| compound | method | remark | result |
|---|---|---|---|
| junction between Si and Si<sub>0.5</sub>Ge<sub>0.375</sub>Sn<sub>0.125</sub>, pseudomorphic on Si<sub>0.03</sub>Ge<sub>0.97</sub>(001) | ML-HSE06+SOC | this method failed a lab check | conduction band offset (Si<sub>0.5</sub>Ge<sub>0.375</sub>Sn<sub>0.125</sub> relative to Si) 0.60 eV |
| AlAs/Al0.875Ga0.125As0.4375Sb0.5625 on In0.2325Ga0.7675As(001) | ML-HSE06+SOC | this method failed a lab check | conduction band offset (Al<sub>0.875</sub>Ga<sub>0.125</sub>As<sub>0.4375</sub>Sb<sub>0.5625</sub> relative to AlAs) 0.17 eV |
| In0.3125Ga0.6875As0.75P0.25/In0.875Ga0.125P on GaP(001) | ML-HSE06+SOC | this method failed a lab check | conduction band offset (In<sub>0.875</sub>Ga<sub>0.125</sub>P relative to In<sub>0.3125</sub>Ga<sub>0.6875</sub>As<sub>0.75</sub>P<sub>0.25</sub>) -0.13 eV |
| junction between GaN and In<sub>0.125</sub>Al<sub>0.375</sub>Ga<sub>0.5</sub>N, pseudomorphic on GaN(0001) | ML-HSE06+SOC | this method failed a lab check | conduction band offset (In<sub>0.125</sub>Al<sub>0.375</sub>Ga<sub>0.5</sub>N relative to GaN) 0.04 eV |
| InP/In0.1875Al0.8125As0.25Sb0.75 on InP(001) | ML-HSE06+SOC | this method failed a lab check | conduction band offset (In<sub>0.1875</sub>Al<sub>0.8125</sub>As<sub>0.25</sub>Sb<sub>0.75</sub> relative to InP) 0.61 eV |
| junction between In<sub>0.3125</sub>Ga<sub>0.6875</sub>As<sub>0.1875</sub>Sb<sub>0.8125</sub> and InAsP (31.25% P), pseudomorphic on InP(110) | ML-HSE06+SOC | this method failed a lab check | conduction band offset (InAs<sub>0.6875</sub>P<sub>0.3125</sub> relative to In<sub>0.3125</sub>Ga<sub>0.6875</sub>As<sub>0.1875</sub>Sb<sub>0.8125</sub>) -0.47 eV |
| junction between InGaSb (50% In) and InAlP (81.25% In), pseudomorphic on GaAs(001) | ML-HSE06+SOC | this method failed a lab check | conduction band offset (In<sub>0.8125</sub>Al<sub>0.1875</sub>P relative to In<sub>0.5</sub>Ga<sub>0.5</sub>Sb) 0.27 eV |
| Zn0.125Mg0.875S0.6875Te0.3125/CdS0.875Se0.125 on AlP0.0625Sb0.9375(001) | ML-HSE06+SOC | this method failed a lab check | conduction band offset (CdS<sub>0.875</sub>Se<sub>0.125</sub> relative to Zn<sub>0.125</sub>Mg<sub>0.875</sub>S<sub>0.6875</sub>Te<sub>0.3125</sub>) -1.21 eV |
| junction between AlPSb (6.25% Sb) and MgS, pseudomorphic on ZnTe(110) | ML-HSE06+SOC | this method failed a lab check | conduction band offset (MgS relative to AlP<sub>0.9375</sub>Sb<sub>0.0625</sub>) 0.61 eV |
| GaAs/Zn0.5625Cd0.4375S0.6875Se0.3125 on GaP(001) | ML-HSE06+SOC | this method failed a lab check | conduction band offset (Zn<sub>0.5625</sub>Cd<sub>0.4375</sub>S<sub>0.6875</sub>Se<sub>0.3125</sub> relative to GaAs) -0.38 eV |
| junction between InAsP (87.5% P) and GaAsSb (31.25% Sb), pseudomorphic on GaAs(001) | ML-HSE06+SOC | this method failed a lab check | conduction band offset (GaAs<sub>0.6875</sub>Sb<sub>0.3125</sub> relative to InAs<sub>0.125</sub>P<sub>0.875</sub>) 0.26 eV |
| junction between InAlP (37.5% In) and ZnCdS (68.75% Zn), pseudomorphic on GaP<sub>0.75</sub>Sb<sub>0.25</sub>(001) | ML-HSE06+SOC | this method failed a lab check | conduction band offset (Zn<sub>0.6875</sub>Cd<sub>0.3125</sub>S relative to In<sub>0.375</sub>Al<sub>0.625</sub>P) -0.19 eV |
| junction between In<sub>0.5625</sub>Al<sub>0.4375</sub>As<sub>0.4375</sub>P<sub>0.5625</sub> and In<sub>0.5</sub>Al<sub>0.3125</sub>Ga<sub>0.1875</sub>As, pseudomorphic on In<sub>0.625</sub>Al<sub>0.375</sub>As(001) | ML-HSE06+SOC | this method failed a lab check | conduction band offset (In<sub>0.5</sub>Al<sub>0.3125</sub>Ga<sub>0.1875</sub>As relative to In<sub>0.5625</sub>Al<sub>0.4375</sub>As<sub>0.4375</sub>P<sub>0.5625</sub>) -0.38 eV |
| Al0.0625Ga0.9375P/Al0.3125Ga0.6875P on In0.0625Al0.9375P(110) | ML-HSE06+SOC | this method failed a lab check | conduction band offset (Al<sub>0.3125</sub>Ga<sub>0.6875</sub>P relative to Al<sub>0.0625</sub>Ga<sub>0.9375</sub>P) -0.13 eV |
| InAs/In0.625Ga0.375As0.625P0.375 on GaSb(001) | ML-HSE06+SOC | this method failed a lab check | conduction band offset (In<sub>0.625</sub>Ga<sub>0.375</sub>As<sub>0.625</sub>P<sub>0.375</sub> relative to InAs) 0.21 eV |
| InAs/In0.1875Al0.8125As0.4375Sb0.5625 on GaSb(001) | ML-HSE06+SOC | this method failed a lab check | conduction band offset (In<sub>0.1875</sub>Al<sub>0.8125</sub>As<sub>0.4375</sub>Sb<sub>0.5625</sub> relative to InAs) 1.24 eV |
| junction between InAs and InAlAs (31.25% In), pseudomorphic on AlAs<sub>0.25</sub>Sb<sub>0.75</sub>(001) | ML-HSE06+SOC | this method failed a lab check | conduction band offset (In<sub>0.3125</sub>Al<sub>0.6875</sub>As relative to InAs) 0.90 eV |
| junction between AlPSb (93.75% Sb) and InAlP (25% In), pseudomorphic on GaSb(001) | ML-HSE06+SOC | this method failed a lab check | conduction band offset (In<sub>0.25</sub>Al<sub>0.75</sub>P relative to AlP<sub>0.0625</sub>Sb<sub>0.9375</sub>) -0.74 eV |
| junction between GaN and MgZnO (25% Mg), pseudomorphic on ZnO(0001) | ML-HSE06+SOC | this method failed a lab check | conduction band offset (Mg<sub>0.25</sub>Zn<sub>0.75</sub>O relative to GaN) 0.02 eV |
| junction between CdSeTe (25% Te) and Al<sub>0.625</sub>Ga<sub>0.375</sub>As<sub>0.75</sub>Sb<sub>0.25</sub>, pseudomorphic on Si<sub>0.3125</sub>Ge<sub>0.6875</sub>(001) | ML-HSE06+SOC | this method failed a lab check | conduction band offset (Al<sub>0.625</sub>Ga<sub>0.375</sub>As<sub>0.75</sub>Sb<sub>0.25</sub> relative to CdSe<sub>0.75</sub>Te<sub>0.25</sub>) 0.86 eV |
| junction between In<sub>0.0625</sub>Al<sub>0.9375</sub>As<sub>0.5</sub>P<sub>0.5</sub> and SiGe (37.5% Ge), pseudomorphic on AlAs(001) | ML-HSE06+SOC | this method failed a lab check | conduction band offset (Si<sub>0.625</sub>Ge<sub>0.375</sub> relative to In<sub>0.0625</sub>Al<sub>0.9375</sub>As<sub>0.5</sub>P<sub>0.5</sub>) -0.17 eV |
| junction between InGaAs (12.5% In) and AlGaAs (81.25% Al), pseudomorphic on Al<sub>0.3125</sub>Ga<sub>0.6875</sub>As(001) | ML-HSE06+SOC | this method failed a lab check | conduction band offset (Al<sub>0.8125</sub>Ga<sub>0.1875</sub>As relative to In<sub>0.125</sub>Ga<sub>0.875</sub>As) 0.35 eV |
| MgS0.4375Te0.5625/AlAs0.5Sb0.5 on InP(001) | ML-HSE06+SOC | this method failed a lab check | conduction band offset (AlAs<sub>0.5</sub>Sb<sub>0.5</sub> relative to MgS<sub>0.4375</sub>Te<sub>0.5625</sub>) -0.15 eV |
| junction between ZnCdS (56.25% Zn) and SiGe (87.5% Ge), pseudomorphic on Si<sub>0.25</sub>Ge<sub>0.75</sub>(001) | ML-HSE06+SOC | this method failed a lab check | conduction band offset (Si<sub>0.125</sub>Ge<sub>0.875</sub> relative to Zn<sub>0.5625</sub>Cd<sub>0.4375</sub>S) 0.26 eV |
| junction between In<sub>0.125</sub>Ga<sub>0.875</sub>As<sub>0.25</sub>Sb<sub>0.75</sub> and In<sub>0.375</sub>Al<sub>0.625</sub>As<sub>0.875</sub>Sb<sub>0.125</sub>, pseudomorphic on GaSb(001) | ML-HSE06+SOC | this method failed a lab check | conduction band offset (In<sub>0.375</sub>Al<sub>0.625</sub>As<sub>0.875</sub>Sb<sub>0.125</sub> relative to In<sub>0.125</sub>Ga<sub>0.875</sub>As<sub>0.25</sub>Sb<sub>0.75</sub>) 0.17 eV |
| junction between In<sub>0.3125</sub>Ga<sub>0.6875</sub>As<sub>0.5625</sub>Sb<sub>0.4375</sub> and InGaAs (50% In), pseudomorphic on GaAs(001) | ML-HSE06+SOC | this method failed a lab check | conduction band offset (In<sub>0.5</sub>Ga<sub>0.5</sub>As relative to In<sub>0.3125</sub>Ga<sub>0.6875</sub>As<sub>0.5625</sub>Sb<sub>0.4375</sub>) -0.30 eV |
| junction between In<sub>0.25</sub>Ga<sub>0.75</sub>As<sub>0.125</sub>Sb<sub>0.875</sub> and GaSb, pseudomorphic on AlSb(110) | ML-HSE06+SOC | this method failed a lab check | conduction band offset (GaSb relative to In<sub>0.25</sub>Ga<sub>0.75</sub>As<sub>0.125</sub>Sb<sub>0.875</sub>) 0.20 eV |
| junction between In<sub>0.1875</sub>Al<sub>0.6875</sub>Ga<sub>0.125</sub>N and AlGaN (81.25% Al), pseudomorphic on AlN(0001) | ML-HSE06+SOC | this method failed a lab check | conduction band offset (Al<sub>0.8125</sub>Ga<sub>0.1875</sub>N relative to In<sub>0.1875</sub>Al<sub>0.6875</sub>Ga<sub>0.125</sub>N) 0.98 eV |
| junction between ZnTe and HgZnTe (25% Hg), pseudomorphic on GaSb(001) | ML-HSE06+SOC | this method failed a lab check | conduction band offset (Hg<sub>0.25</sub>Zn<sub>0.75</sub>Te relative to ZnTe) -0.52 eV |
| In0.5Ga0.5As/In0.1875Al0.8125As on InP(001) | ML-HSE06+SOC | this method failed a lab check | conduction band offset (In<sub>0.1875</sub>Al<sub>0.8125</sub>As relative to In<sub>0.5</sub>Ga<sub>0.5</sub>As) 0.75 eV |
| junction between AlGaN (87.5% Al) and In<sub>0.25</sub>Al<sub>0.625</sub>Ga<sub>0.125</sub>N, pseudomorphic on In<sub>0.125</sub>Ga<sub>0.875</sub>N(0001) | ML-HSE06+SOC | this method failed a lab check | conduction band offset (In<sub>0.25</sub>Al<sub>0.625</sub>Ga<sub>0.125</sub>N relative to Al<sub>0.875</sub>Ga<sub>0.125</sub>N) -1.01 eV |
| junction between GaP and Hg<sub>0.25</sub>Zn<sub>0.75</sub>S<sub>0.125</sub>Se<sub>0.875</sub>, pseudomorphic on Ge(110) | ML-HSE06+SOC | this method failed a lab check | conduction band offset (Hg<sub>0.25</sub>Zn<sub>0.75</sub>S<sub>0.125</sub>Se<sub>0.875</sub> relative to GaP) -0.53 eV |